Predictions of a model fitted to DFT (not simulated directly):

ML-r²SCAN run on NaGa2O5 in C2 finished: phonon free energy F_ph(100 K) = 66 meV/atom
ML-r²SCAN run on Rb5Pr4Si4O16F in I-4, #82 finished: phonon free energy F_ph(100 K) = 64 meV/atom